Properties predicted by machine learning for materials that may not exist

1. LaCoWO6 (P312): ML-r²SCAN bulk modulus K 159 GPa
2. monoclinic Ag2 In1 Y8 (C2/m, #12): ML-r²SCAN bulk modulus K 51 GPa